Estimates, from a fitted model

For each compound: ML-estimated band gap E_g [electron volts]; ML-estimated incompressibility [GPa]; ML-estimated Debye temperature θ_D [kelvins]; ML-estimated highest phonon frequency [cm⁻¹]; ML-estimated formation enthalpy per atom [eV/atom]
tantalum copper selenide (TaCuSe4) | 0.79, 45.3, 214, 267, -0.59
Sn0.94Si0.06Se0.87O0.1I0.03 | 0.99, 30.9, 179, 395, -0.50
RbGaSeS | 3.01, 26.7, 192, 375, -1.2
Rb2Y3Pd2O3F9 | 2.64, 63, 312, 704, -3.2
ZnSb2WO7 | 3.28, 63, 295, 902, -1.8
potassium yttrium oxide (KYO2) | 6.05, 85, 463, 468, -3.1
GeIn2BaS5 | 2.55, 37.2, 227, 372, -1.0
Ag2Mg0.5Ni0.5InF7 | 3.86, 67, 273, 576, -2.2
barium gadolinium thallium selenide (BaGdTlSe3) | 2.11, 36.7, 173, 181, -1.8
magnesium cadmium chloride (Mg0.98Cd0.02Cl2) | 7.35, 25.0, 283, 348, -2.2
Ca1.98Cu0.02GdSbO6 | 3.90, 149, 484, 712, -3.0
NaBi3(ClO2)2 | 3.14, 48.1, 215, 552, -1.5
Sb1.84Bi0.16Te2S | 0.41, 40.9, 182, 207, -0.17
barium ruthenium fluoride (BaRuF6) | 2.28, 43.2, 276, 631, -2.9
SrLiSF | 4.81, 55, 394, 417, -2.8
CsSnCl1.92Br1.08 | 2.34, 19.8, 154, 117, -1.5